Predictions of a model fitted to DFT for materials that may not exist

With ML-r2SCAN meta-GGA, we obtain for the (011) Ga₃InO₆ surface (P-1) (from the bulk band edges) an IP of 8.31 eV.

With ML-HSE06 hybrid DFT, we obtain for the (001) Ba₂MgC₂O₇ surface (P-42₁m) (from the bulk band edges) an IP of 4.54 eV.